Machine-learning estimates, not calculations

{"formula": "Ti₃SiC₂(0001) on Mg₃Sb₂(0001)", "xc": "surrogate r2SCAN+rVV10", "remark": "this method failed a lab check: work of separation", "work of separation [J/m²]": 2.37}
{"formula": "bcc W(100) on In(110)", "xc": "surrogate r2SCAN+rVV10", "work of separation [J/m²]": 3.53}
{"formula": "VRh₃(100) on La₂O₂Te(102)", "xc": "surrogate r2SCAN+rVV10", "remark": "this method failed a lab check: work of separation", "work of separation [J/m²]": 1.38}
{"formula": "PrMg(100) on NbGa₃(101)", "xc": "surrogate r2SCAN+rVV10", "work of separation [J/m²]": 2.87}
{"formula": "Pnma Ir2Si(001) on Pnma SrNbO3(010)", "xc": "surrogate r2SCAN+rVV10", "work of separation [J/m²]": 2.67}
{"formula": "Os(0001) on SrS(100)", "xc": "surrogate r2SCAN+rVV10", "remark": "this method failed a lab check: work of separation", "work of separation [J/m²]": 0.95}
{"formula": "W(110)/Mo₂N(001) interface", "xc": "surrogate r2SCAN+rVV10", "remark": "this method has passed no lab check, and failed one on pairs that react", "work of separation [J/m²]": 4.49}
{"formula": "TaO₂(100) on Bi₂Al₄O₉(010)", "xc": "surrogate r2SCAN+rVV10", "remark": "this method failed a lab check: work of separation", "work of separation [J/m²]": 0.31}
{"formula": "Y₅Ge₃(101̄0) on LiZn(100)", "xc": "surrogate r2SCAN+rVV10", "work of separation [J/m²]": 1.61}
{"formula": "CrB₄(101) on GaAs(100)", "xc": "surrogate r2SCAN+rVV10", "remark": "this method failed a lab check: work of separation", "work of separation [J/m²]": 1.88}
{"formula": "Nb₅B₆(010) on CoSn₂(101)", "xc": "surrogate r2SCAN+rVV10", "work of separation [J/m²]": 3.33}
{"formula": "TaRu(101) on Te₂SO₇(010)", "xc": "surrogate r2SCAN+rVV10", "remark": "this method failed a lab check: work of separation", "work of separation [J/m²]": 0.92}
{"formula": "Nb(110) on Mo-ended Mo3Si(110) (A15 structure)", "xc": "surrogate r2SCAN+rVV10", "remark": "this method has passed no lab check, and failed one on pairs that react", "work of separation [J/m²]": 4.67}
{"formula": "LaS(100) on TiSi₂(001) (Fddd)", "xc": "surrogate r2SCAN+rVV10", "work of separation [J/m²]": 1.87}
{"formula": "Bi₂Ru₂O₇(100) on cubic TaN(100)", "xc": "surrogate r2SCAN+rVV10", "work of separation [J/m²]": 2.67}
{"formula": "V₃B₂(201) on ScPd₃(100)", "xc": "surrogate r2SCAN+rVV10", "work of separation [J/m²]": 3.89}
{"formula": "Nb₃S₄(101̄0) on TaRu(111)", "xc": "surrogate r2SCAN+rVV10", "work of separation [J/m²]": 2.52}
{"formula": "ZrCl₂(0001) on InF₃(0001)", "xc": "surrogate r2SCAN+rVV10", "work of separation [J/m²]": 0.34}
{"formula": "InTe(100) on Au(100)", "xc": "surrogate r2SCAN+rVV10", "work of separation [J/m²]": 1.36}
{"formula": "TiW(111) [bcc (111)] on AlP(110)", "xc": "surrogate r2SCAN+rVV10", "remark": "this method failed a lab check: work of separation", "work of separation [J/m²]": 3.14}
{"formula": "SrCaSi(101) on ZnCl₂(110)", "xc": "surrogate r2SCAN+rVV10", "work of separation [J/m²]": 1.39}
{"formula": "V₂C(010) on TiTc(110)", "xc": "surrogate r2SCAN+rVV10", "work of separation [J/m²]": 5}
{"formula": "hexagonal NbN(101̄0) on TbAs(100)", "xc": "surrogate r2SCAN+rVV10", "work of separation [J/m²]": 1.35}
{"formula": "CuAl₂(110) on Th(111)", "xc": "surrogate r2SCAN+rVV10", "work of separation [J/m²]": 2.71}